Surrogate-model predictions

## ferroelectric orthorhombic ZrO₂(210)/MgBe₂N₂(0001) interface
ML-predicted r2SCAN+rVV10 results
ideal work of separation (W_sep): 1.33 J/m^2

## Nb₂Se₃(101̄)/Pb(110) interface
ML-predicted r2SCAN+rVV10 results
ideal work of separation (W_sep): 0.62 J/m^2

## Mg(0001)/SrTiO₃(110) interface
ML-predicted r2SCAN+rVV10 results
remark: this method failed a lab check: work of separation
ideal work of separation (W_sep): 1.18 J/m^2

## TiAl(110)/ZnIn₂Se₄(001) interface
ML-predicted r2SCAN+rVV10 results
remark: this method failed a lab check: work of separation
ideal work of separation (W_sep): 2.02 J/m^2